| Compound | Theory | Remark | Predicted E<sub>Tauc</sub> [eV] |
|---|---|---|---|
| amorphous hafnium boron oxynitride (B/(Hf+B) = 0.37, N/(N+O) = 0.25) | ML-r²SCAN with HSE06's shift | a learned potential made the glass; this method failed a lab check | 4.15 |
| amorphous boron oxide | ML-r²SCAN with HSE06's shift | a learned potential made the glass; this method failed a lab check | 8.06 |
| amorphous Bi72Zr21Ge7 oxynitride with 48% N | ML-r²SCAN with HSE06's shift | a learned potential made the glass; this method failed a lab check | 2.32 |
| amorphous Ti<sub>0.43</sub>Nb<sub>0.31</sub>Hf<sub>0.26</sub>O<sub>2.16</sub> | ML-r²SCAN with HSE06's shift | a learned potential made the glass; this method failed a lab check | 4.15 |
| amorphous Ta<sub>0.63</sub>Hf<sub>0.25</sub>Al<sub>0.12</sub>O<sub>2.25</sub> | ML-r²SCAN with HSE06's shift | a learned potential made the glass; this method failed a lab check | 4.79 |
| amorphous Ge<sub>0.12</sub>Sb<sub>0.46</sub>Se<sub>0.42</sub> | ML-r²SCAN with HSE06's shift | a learned potential made the glass; this method failed a lab check | 0.62 |
| a-Ta20.3Ge7.6Bi2.4O69.7 | ML-r²SCAN with HSE06's shift | a learned potential made the glass; this method failed a lab check | 4.71 |
| amorphous Al<sub>0.6</sub>Ba<sub>0.27</sub>P<sub>0.13</sub>O<sub>1.49</sub> | ML-r²SCAN with HSE06's shift | a learned potential made the glass; this method failed a lab check | 5.81 |
| amorphous Ge<sub>0.38</sub>Sb<sub>0.07</sub>Te<sub>0.55</sub> | ML-r²SCAN with HSE06's shift | a learned potential made the glass; this method failed a lab check | 0.41 |
| amorphous Ge56Ti20Si14Ta10 oxide | ML-r²SCAN with HSE06's shift | a learned potential made the glass; this method failed a lab check | 4.86 |
| amorphous Si<sub>0.68</sub>B<sub>0.18</sub>Al<sub>0.14</sub>O<sub>1.84</sub> | ML-r²SCAN with HSE06's shift | a learned potential made the glass; this method failed a lab check | 7.47 |
| amorphous Bi<sub>0.55</sub>La<sub>0.45</sub>O<sub>1.5</sub> | ML-r²SCAN with HSE06's shift | a learned potential made the glass; this method failed a lab check | 3.22 |
| amorphous Ge<sub>0.24</sub>As<sub>0.35</sub>Te<sub>0.41</sub> | ML-r²SCAN with HSE06's shift | a learned potential made the glass; this method failed a lab check | 0.62 |
| amorphous Si<sub>0.76</sub>Ti<sub>0.24</sub>O<sub>2</sub> | ML-r²SCAN with HSE06's shift | a learned potential made the glass; this method failed a lab check | 4.94 |
| amorphous Si<sub>0.7</sub>Y<sub>0.23</sub>B<sub>0.07</sub>O<sub>1.85</sub> | ML-r²SCAN with HSE06's shift | a learned potential made the glass; this method failed a lab check | 6.64 |
| amorphous silicon calcium aluminum oxynitride (Ca/(Si+Ca+Al) = 0.33, Al/(Si+Ca+Al) = 0.04, N/(N+O) = 0.66) | ML-r²SCAN with HSE06's shift | a learned potential made the glass; this method failed a lab check | 4.65 |
| amorphous Ge<sub>0.09</sub>Te<sub>0.26</sub>Se<sub>0.65</sub> | ML-r²SCAN with HSE06's shift | a learned potential made the glass; this method failed a lab check | 1.05 |
| amorphous Sn80Ni15Si5 oxide | ML-r²SCAN with HSE06's shift | a learned potential made the glass; this method failed a lab check | 2.33 |
| amorphous Ti<sub>0.72</sub>Y<sub>0.2</sub>Ta<sub>0.08</sub>O<sub>1.94</sub> | ML-r²SCAN with HSE06's shift | a learned potential made the glass; this method failed a lab check | 4.16 |
| amorphous Ge<sub>0.82</sub>Sr<sub>0.18</sub>O<sub>1.82</sub> | ML-r²SCAN with HSE06's shift | a learned potential made the glass; this method failed a lab check | 4.41 |
| a-Si17.2Al13.1Ba4P2.2O63.5 | ML-r²SCAN with HSE06's shift | a learned potential made the glass; this method failed a lab check | 6.61 |
| amorphous Zr<sub>0.72</sub>Al<sub>0.18</sub>Si<sub>0.1</sub>O<sub>1.91</sub> | ML-r²SCAN with HSE06's shift | a learned potential made the glass; this method failed a lab check | 5.26 |
| amorphous Zr<sub>0.61</sub>Si<sub>0.35</sub>La<sub>0.04</sub>O<sub>1.98</sub> | ML-r²SCAN with HSE06's shift | a learned potential made the glass; this method failed a lab check | 5.41 |
| amorphous Hf<sub>0.69</sub>Ga<sub>0.31</sub>O<sub>1.84</sub> | ML-r²SCAN with HSE06's shift | a learned potential made the glass; this method failed a lab check | 5.22 |
| amorphous Si80Al20 oxynitride with 70% N | ML-r²SCAN with HSE06's shift | a learned potential made the glass; this method failed a lab check | 4.90 |
| amorphous Si82Co18 oxynitride with 61% N | ML-r²SCAN with HSE06's shift | a learned potential made the glass; this method failed a lab check | 3.87 |
| amorphous silicon barium oxynitride (Ba/(Si+Ba) = 0.11, N/(N+O) = 0.18) | ML-r²SCAN with HSE06's shift | a learned potential made the glass; this method failed a lab check | 5.65 |
| amorphous Sn38In30Al20Si12 oxide | ML-r²SCAN with HSE06's shift | a learned potential made the glass; this method failed a lab check | 2.85 |
| amorphous silicon magnesium oxynitride (Mg/(Si+Mg) = 0.28, N/(N+O) = 0.53) | ML-r²SCAN with HSE06's shift | a learned potential made the glass; this method failed a lab check | 5.02 |
| amorphous Hf67Y17Zr16 oxide | ML-r²SCAN with HSE06's shift | a learned potential made the glass; this method failed a lab check | 5.36 |
| amorphous Nb<sub>0.57</sub>Si<sub>0.43</sub>O<sub>2.29</sub> | ML-r²SCAN with HSE06's shift | a learned potential made the glass; this method failed a lab check | 4.47 |
| amorphous Zr53Hf41Si6 oxide | ML-r²SCAN with HSE06's shift | a learned potential made the glass; this method failed a lab check | 5.22 |